Estimated by a model fitted to DFT

| formula | theory | remark | result |
|---|---|---|---|
| orthorhombic lanthanum borate (101)/trigonal cadmium metaarsenate (10-10) | ML-r²SCAN+rVV10 | - | work of interfacial separation 1.23 J/m² |
| orthorhombic hafnium monosilicide (001)/rhombohedral potassium bismuth sulfide (11-20) | ML-r²SCAN+rVV10 | this method failed a lab check: work of separation | work of interfacial separation 1.19 J/m² |
| cubic TmIn3(111)/tetragonal NbIr(101) | ML-r²SCAN+rVV10 | - | work of interfacial separation 3.02 J/m² |
| Fm-3m Ag(100) on Immm V3B4(001) | ML-r²SCAN+rVV10 | - | work of interfacial separation 3.52 J/m² |
| rhombohedral calcium stannate (01-12)/cubic gallium arsenide (110) | ML-r²SCAN+rVV10 | - | work of interfacial separation 0.99 J/m² |
| P6322 Ni3N(11-21) on P42/nmc HfO2(100) | ML-r²SCAN+rVV10 | this method failed a lab check: work of separation | work of interfacial separation 1.58 J/m² |
| orthorhombic osmium diphosphide (010)/hexagonal boron nitride (0001) | ML-r²SCAN+rVV10 | - | work of interfacial separation 0.34 J/m² |
| cubic cesium chloride (110)/tetragonal PZT 50/50 (100) [perovskite (110)] | ML-r²SCAN+rVV10 | - | work of interfacial separation 0.53 J/m² |
| hexagonal titanium(0001)/cubic germanium(111) | ML-r²SCAN+rVV10 | this method failed a lab check: work of separation | work of interfacial separation 3.22 J/m² |
| CuAu(101)/rhombohedral trifluoride-structured aluminum fluoride (01−12) | ML-r²SCAN+rVV10 | this method failed a lab check: a work of adhesion's change between two substrates | work of separation (WoS) 0.45 J/m² |
| cubic TbHg(111)/cubic TmNiSb(100) | ML-r²SCAN+rVV10 | this method failed a lab check: work of separation | work of interfacial separation 2.38 J/m² |
| Fm-3m TaC(100) on Fm-3m YP(100) | ML-r²SCAN+rVV10 | - | work of interfacial separation 1.13 J/m² |
| platinum(111)/Al-terminated γ-LiAlO2-structured lithium aluminate (101) | ML-r²SCAN+rVV10 | this method failed a lab check: a work of adhesion's change between two substrates | work of separation (WoS) 1.45 J/m² |
| cubic gallium phosphide (110)/cubic gadolinium stannate (110) | ML-r²SCAN+rVV10 | - | work of interfacial separation 0.88 J/m² |
| titanium disilicide (010) [Fddd]/rhombohedral zinc metagermanate (0001) | ML-r²SCAN+rVV10 | this method failed a lab check: work of separation | work of interfacial separation 1.34 J/m² |
| cubic cobalt(100)/rhombohedral Zr3O(11-23) | ML-r²SCAN+rVV10 | - | work of interfacial separation 4.44 J/m² |
| hexagonal palladium silicide (10-10)/cubic yttrium hexaboride (110) | ML-r²SCAN+rVV10 | - | work of interfacial separation 2.52 J/m² |
| cubic calcium oxide (100)/orthorhombic rhodium(III) oxide (100) | ML-r²SCAN+rVV10 | - | work of interfacial separation 1.19 J/m² |
| trigonal platinum diselenide (0001)/rhombohedral cuprous chromite (1-102) | ML-r²SCAN+rVV10 | this method failed a lab check: work of separation | work of interfacial separation 0.5 J/m² |
| tetragonal indium(101)/cubic BaMoO3(111) | ML-r²SCAN+rVV10 | - | work of interfacial separation 1.98 J/m² |
| cubic lithium(110)/orthorhombic cobalt monoboride (210) | ML-r²SCAN+rVV10 | - | work of interfacial separation 2.61 J/m² |
| orthorhombic indium oxyfluoride (011)/rhombohedral SrZrN2(10-14) | ML-r²SCAN+rVV10 | - | work of interfacial separation 1.54 J/m² |
| P4/mmm TiAl(001) on I-42d CuGaSe2(103) | ML-r²SCAN+rVV10 | this method failed a lab check: work of separation | work of interfacial separation 3.32 J/m² |
| Fm-3m Co2MnAl(110) on Pm-3m ScPt(110) | ML-r²SCAN+rVV10 | - | work of interfacial separation 3.28 J/m² |
| cubic LaRh2(100)/orthorhombic IrGe(001) | ML-r²SCAN+rVV10 | - | work of interfacial separation 3.44 J/m² |
| cubic potassium(110)/cubic beryllium carbide (111) | ML-r²SCAN+rVV10 | this method failed a lab check: work of separation | work of interfacial separation 0.28 J/m² |
| hexagonal Zr2InN(0001)/hexagonal Al5C3N(0001) | ML-r²SCAN+rVV10 | this method failed a lab check: work of separation | work of interfacial separation 3.31 J/m² |
| orthorhombic BaPd(111)/trigonal praseodymium oxyselenide (01-11) | ML-r²SCAN+rVV10 | this method failed a lab check: work of separation | work of interfacial separation 0.82 J/m² |
| Fm-3m Xe(111) on P-3m1 Ba5Ta4O15(0001) | ML-r²SCAN+rVV10 | - | work of interfacial separation 0.19 J/m² |
| Pbam Bi2Al4O9(010) on F-43m CdTe(110) | ML-r²SCAN+rVV10 | - | work of interfacial separation 0.25 J/m² |
| Fm-3m TbTe(100) on I41/amd HfSiO4(110) | ML-r²SCAN+rVV10 | this method failed a lab check: work of separation | work of interfacial separation 0.61 J/m² |
| orthorhombic CaAg(010)/orthorhombic AlGaN2(100) [wurtzite (11-20)] | ML-r²SCAN+rVV10 | this method failed a lab check: work of separation | work of interfacial separation 1.52 J/m² |